Estimates for ideal, clean interfaces

tetragonal VNi₃(112)/cubic Mg₂Sn(111) interface | surrogate r2SCAN+rVV10 (remark: this method failed a lab check: work of separation) | separation work 2.11 J m⁻²
tetragonal ZnF₂(110)/monoclinic Cu₂GeSe₃(010) interface | surrogate r2SCAN+rVV10 | separation work 0.31 J m⁻²
cubic Ag(111)/cubic Au(100) interface | surrogate r2SCAN+rVV10 | separation work 2.36 J m⁻²
orthorhombic ZnGeN₂(010)/cubic GaP(100) interface | surrogate r2SCAN+rVV10 | separation work 1.94 J m⁻²